Estimated by a model fitted to DFT

Q: What does surrogate r2SCAN give for Pd atom at an interstitial site, q = +1 in GaP (zinc-blende)?
A: The migration barrier is 0.37 eV.